Surrogate-model predictions

Crystal & Theory & Remark & Work of separation per unit area [J/m^2] \\
\hline
orthorhombic ZrTe5(021)/hexagonal Ta2AlC(0001) stack & estimated r²SCAN+rVV10 & - & 2.5 \\
Pm-3m RuAl(110) on Fm-3m Rh2P(111) & estimated r²SCAN+rVV10 & - & 3.21 \\
hexagonal Sm(0001)/hexagonal TaSi2(10-10) stack & estimated r²SCAN+rVV10 & - & 3.28 \\
Pnma MoGe2(100) on Cmcm Ca3VN3(001) & estimated r²SCAN+rVV10 & this method failed a lab check: work of separation & 1.76 \\
Pm-3m YbPd(110) on F-43m ZnSe(100) & estimated r²SCAN+rVV10 & this method failed a lab check: work of separation & 1.59 \\
tetragonal Y2BiO2(101)/D03 LaMg3(100) stack & estimated r²SCAN+rVV10 & - & 1.72 \\
orthorhombic HfSi(110)/pyrite CoS2(100) stack & estimated r²SCAN+rVV10 & - & 2.15 \\
bct In(001)/rhombohedral RbHoSe2(10-11) stack & estimated r²SCAN+rVV10 & this method failed a lab check: work of separation & 0.5 \\
B1 TbTe(100)/CrB-type TaB(111) stack & estimated r²SCAN+rVV10 & - & 1.87 \\
orthorhombic Ru2Si(001)/orthorhombic Ti6Ge5(010) stack & estimated r²SCAN+rVV10 & - & 4.26 \\
P63/mmc Cd(10-10) on Fm-3m Ir(111) & estimated r²SCAN+rVV10 & - & 3 \\
hexagonal SrAg5(10-10)/hexagonal Sm(0001) stack & estimated r²SCAN+rVV10 & - & 2.05 \\
face-centered cubic Au(110)/pyrochlore Bi2Ru2O7(110) stack & estimated r²SCAN+rVV10 & - & 1.43 \\
tetragonal TiAlN2(001) [rock salt (100)]/cubic Yb(100) stack & estimated r²SCAN+rVV10 & - & 1.43 \\
trigonal MgAl2C2(0001)/cubic CeO2(111) stack & estimated r²SCAN+rVV10 & - & 1.48 \\
L12-ordered CuAu3(110)/cubic TaN(100) stack & estimated r²SCAN+rVV10 & - & 1.96 \\